Machine-learning estimates

At the ML-r2SCAN+rVV10, quasi-harmonic to first order level, monoclinic KSc₅S₈ (C2/m) shows a direction-averaged linear expansion coefficient αL(300 K) computed with the r2SCAN functional of 13.5 ×10⁻⁶ K⁻¹.